Surrogate-model predictions

[surrogate r2SCAN+rVV10] I41/amd YSi2(101) on I4/mmm La2O2Te(102) (remark: this method failed a lab check: work of separation): ideal work of separation (W_sep) = 1.1 J m⁻²
[surrogate r2SCAN+rVV10] tetragonal Sn(101)/monoclinic Bi2O3(010) interface (remark: this method failed a lab check: work of separation): ideal work of separation (W_sep) = 0.6 J m⁻²